Rough figures, taken from calculations and perturbed at random

Formula & Symmetry & System & Theory & Remark & Result \\
\hline
Si2N2O & Cmc21 & C on N's site next to interstitial H & approximate DFT-HSE06 & C_N–H_i(-2) is lower with its parts further apart & transition level above valence band (0/-2) 5.25 eV \\
monoclinic HfO2 & P21/c & titanium-nitrogen pair (Ti_Hf–N_O) & approximate DFT-HSE06 & - & transition level above valence band (+2/-1) 1.56 eV \\
wurtzite AlN & P63mc & gallium-carbon pair (Ga_Al–C_N) & approximate DFT-HSE06 & C_N–Ga_Al(+5) may not be converged & transition level above valence band (+5/+1) 0.43 eV \\
monoclinic ZrO2 & - & fluorine-strontium pair (F_i–Sr_Zr) & approximate DFT-HSE06 & Sr_Zr–F_i(-1) can rearrange into a lower defect; the host may rearrange around Sr_Zr–F_i(-1); Sr_Zr–F_i can rearrange into a lower defect & transition level above valence band (-1/-3) 1.93 eV \\
zinc-blende Si0.5Ge0.5 & - & hydrogen-arsenic pair (H_i–As_Si), ordered mixed crystal & approximate DFT-HSE06 & As_Si–H_i(0) can rearrange into a lower defect; As_Si–H_i can rearrange into a lower defect & transition level above valence band (+2/0) 0.36 eV \\
quartz (SiO2) & P3221 & sulfur-arsenic pair (S_O–As_Si) & approximate DFT-HSE06 & - & transition level above valence band (0/-1) 4.56 eV \\
CuAu-type In0.5Ga0.5As & - & vacancy-zinc pair (V_As–Zn_Ga), ordered mixed crystal & approximate DFT-HSE06 & - & transition level above valence band (+2/0) -0.3 eV \\
4H-SiC & - & oxygen-vacancy pair (O_i–V_Si) & approximate DFT-HSE06 & v_Si–O_i(-2) can rearrange into a lower defect; v_Si–O_i can rearrange into a lower defect & transition level above valence band (-1/-2) 2.42 eV \\
cubic diamond (C) & - & magnesium-vacancy complex (V_C–Mg_C) & approximate DFT-HSE06 & - & transition level above valence band (+1/0) 0.8 eV \\
α-GaN & - & boron-aluminum pair (B_Ga–Al_Ga) & approximate DFT-HSE06 & - & transition level above valence band (+1/0) 0.6 eV \\